Machine-learning estimates, not calculations

Within ML-predicted r²SCAN, H migration by the interstitial mechanism in TiO2 in P42/mnm (rutile, charge -1) is found to have a migration barrier of 0.7 eV.

Within ML-estimated r²SCAN, interstitial platinum diffusion in indium sesquioxide in #206 (bixbyite, charge state +4) is found to have a migration barrier of 1.83 eV.

A defect pair of fluorine on the nitrogen site and an oxygen antisite on the nitrogen site in sinoite (disilicon dinitride oxide) was studied in ML-estimated HSE06 (remark: shallow levels aren't counted), where its transition level above valence band (+1/-1) equals 4.11 eV.

P on Cd's site next to Zn on Cd's site in zinc-blende CdTe in F-43m was studied in ML-HSE06, where its binding energy (positive if they attract) (P_Cd(+1) + Zn_Cd(0) → P_Cd–Zn_Cd(+1)) equals 0.13 eV.